ML-r2SCAN+rVV10 predicts that Ba4GaI3 (P2/c, No. 13) has a cohesive energy of 3.4 eV/atom.

ML-r²SCAN gives ZrAgInSn (F-43m, No. 216) a states at the Fermi level of 0.39 per eV per atom.